Compound & Method & Remark & Ideal work of separation [J/m^2] \\
\hline
Fm-3m Xe(110) on Fm-3m PbSe(100) & ML-r2SCAN+rVV10 & this method failed a lab check & 0.2 \\
Pm-3m LuMg(100) on P4/mmm BaNb4O6(001) & ML-r2SCAN+rVV10 & this method failed a lab check & 2.6 \\
ZrSi2(021)/trigonal La2O3(0001) stack & ML-r2SCAN+rVV10 & this method failed a lab check & 1.1 \\
F-43m ZnS(110) on I-42d AgInS2(101) & ML-r2SCAN+rVV10 & this method failed a lab check & 0.5 \\
Al(100)/Ca2Ge(011) stack & ML-r2SCAN+rVV10 & this method failed a lab check & 1.3 \\
P4mm PbTiO3(100) on P-3m1 Pd3P2S8(0001) & ML-r2SCAN+rVV10 & this method failed a lab check & 0.2 \\
Ba3As14(010)/Sm2O2Se(01-11) stack & ML-r2SCAN+rVV10 & this method failed a lab check & 0.4 \\
TiAl3(112)/SnTe(110) stack & ML-r2SCAN+rVV10 & this method failed a lab check & 1.3 \\
NaCl(110)/PrOBr(001) stack & ML-r2SCAN+rVV10 & this method failed a lab check & 0.3 \\
CaPtO3(010)/tetragonal BaTiO3(100) stack & ML-r2SCAN+rVV10 & this method failed a lab check & 2.3 \\
Ti2GaC(10-10)/RbLaSe2(0001) stack & ML-r2SCAN+rVV10 & this method failed a lab check & 0.3 \\
CoPt(001)/Hf(0001) stack & ML-r2SCAN+rVV10 & this method failed a lab check & 5.7 \\
RbLuO2(0001)/WTe2(001) stack & ML-r2SCAN+rVV10 & this method failed a lab check & 0.4 \\
Fm-3m TiN(100) on R-3m B(10-11) & ML-r2SCAN+rVV10 & this method failed a lab check & 2.4 \\
AlAs(110)/hexagonal CdSe(11-20) stack & ML-r2SCAN+rVV10 & this method failed a lab check & 0.7 \\
Pm-3m MgAu(110) on R-3m LiRhO2(10-14) & ML-r2SCAN+rVV10 & this method failed a lab check & 1.8 \\
Pmmn CrSBr(001) on I4/mmm HfH2(101) & ML-r2SCAN+rVV10 & this method failed a lab check & 0.7 \\
LaZn5(0001)/KNbO3(010) stack & ML-r2SCAN+rVV10 & this method failed a lab check & 1.3 \\
ZnSe(110)/BP(110) stack, lattice match 2 & ML-r2SCAN+rVV10 & this method failed a lab check & 0.8 \\
CaO2H2(0001)/LaB6(111) stack, lattice match 2 & ML-r2SCAN+rVV10 & this method failed a lab check & 0.6 \\
Pm-3m YPd3(100) on P42/nmc HfO2(100) & ML-r2SCAN+rVV10 & this method failed a lab check & 1.9 \\
c-BN(100)/TmIn3(111) stack & ML-r2SCAN+rVV10 & this method failed a lab check & 2.4 \\
AlInN2(010) [wurtzite (10-10)]/Cu2CdSnS4(001) stack & ML-r2SCAN+rVV10 & this method failed a lab check & 1.1 \\
Cm InGa3N4(010) [wurtzite (11-20)] on Pnma Ca3SiO(110) & ML-r2SCAN+rVV10 & this method failed a lab check & 1.7 \\